Values estimated by a neural network

We ran ML-r²SCAN on the O$_{5}$PmScSi(011) surface (Ccc2) (remark: 4f levels left out) and found that its ionization potential is 6.27 eV.
When the (01-12) surface of GaAl6Sb7 (R3) is calculated with ML-r2SCAN+rVV10, the ionization potential is 5.06 eV.